At the ML-r2SCAN+rVV10 level, the B-terminated ScB2(0001)/Au(111) interface (remark: this method failed a lab check) shows a Young contact angle θY of 1 degrees.

According to ML-r2SCAN+rVV10, LuPdGa (Pnma) has an electronic DOS g(EF) of 0.468 per eV per atom.

According to ML-r²SCAN, Hf3IrRh2 (P-3m1) has a Young's modulus E of 81 GPa.

According to ML-r²SCAN, MgAl3ZrN5 (R3m) has a longitudinal sound velocity of 9.33 km/s.

At the ML-r2SCAN+U level, CaMnS2 (Pmmn) shows a Debye temperature from the mean lattice vibrational frequency of 355 K.

According to ML-r2SCAN+rVV10, Mg2In3GaTe8 (I-4) has a Debye temperature θD of 173 K.

At the ML-r²SCAN level, Sr2O3 (P21/c) shows a bandgap calculated with spin–orbit coupling (SOC) of 3.61 eV.

At the ML-r²SCAN level, Zr4NiP (P4/mcc) shows a bulk modulus of 129 GPa.

According to ML-r2SCAN+rVV10, the (100) surface of AgScGeSe4 (I-4) has a predicted surface band gap of 1.36 eV.

According to ML-r2SCAN+rVV10 shifted to the HSE06 gap, Sn12H26N6O8 (P-1) has an ideal PCE at 0.5 μm absorber thickness (direct transitions only) of 3.4 %.

According to ML-r²SCAN, MgPdRh2 (P4/mnc) has an atomisation energy per atom of 4.42 eV/atom.

At the ML-r2SCAN shifted to the HSE06 gap level, Fr2MgFeF7 (Imma) shows a RI (long-wavelength limit) of 1.535.

At the ML-r²SCAN level, Ti4Bi7Os16O49 (Fm-3m) shows a largest atomic magnetic moment of 0.61 μB.

According to ML-r²SCAN, Ho2OSeF2 (Pm) has a formation energy E_f calculated with spin–orbit coupling (SOC) of -3.69 eV/atom.

At the ML-r²SCAN level, LaTaCuSi (I41/amd) shows a spin polarization at the Fermi level of 1 %.

According to ML-r²SCAN, Fe9Ge2Sb (P4/mmm) has a reflectivity (450 nm) of 51.4 %.